Compound, Symmetry, Theory, Lowest of the three principal unscreened plasma energies [eV]
HfMg3Ag8, P3m1, ML-r2SCAN, 3.73